ML-r2SCAN meta-GGA predicts that CaZr$_{2}$Ni$_{9}$ in R-3m, #166 has an imaginary part of the dielectric constant due to interband transitions at 5 eV of 7.38.
ML-r2SCAN meta-GGA predicts that ZrCu$_{2}$Al$_{5}$ in I4/mmm, #139 has an imaginary part of the dielectric constant due to interband transitions at 5 eV of 9.6.
ML-r2SCAN meta-GGA gives YHf$_{2}$Pd$_{9}$ in P4/mmm, #123 an imaginary part of the dielectric constant due to interband transitions at 5 eV of 9.4.
ML-r2SCAN meta-GGA gives Ca$_{2}$Sc$_{4}$InGa$_{10}$Ir$_{3}$ in P-31m, #162 an imaginary part of the dielectric constant due to interband transitions at 5 eV of 9.2.
ML-r2SCAN meta-GGA gives Sr$_{2}$ZrGa$_{4}$Si$_{3}$Ni$_{2}$Pd$_{3}$ in C2, #5 an imaginary part of the dielectric constant due to interband transitions at 5 eV of 7.51.
ML-r2SCAN meta-GGA gives MgCo$_{16}$Ru$_{47}$ in Cm, #8 an imaginary part of the dielectric constant due to interband transitions at 5 eV of 7.92.
ML-r2SCAN meta-GGA gives Y3Al12Ga3Ni2Pd4 in I4mm an imaginary part of the dielectric constant due to interband transitions at 5 eV of 8.43.
ML-r2SCAN meta-GGA gives Ag$_{4}$SrGa$_{5}$ in P4/mmm, #123 an imaginary part of the dielectric constant due to interband transitions at 5 eV of 3.64.